Formula & Symmetry & Case & Theory & Remark & Acceptor level (-/0) above E$_{v}$ [eV] \\
\hline
MgSe & Fm-3m & As$_{Se}$ & ML-DD-RSH-CAM & further charges may be stable & 1.2 \\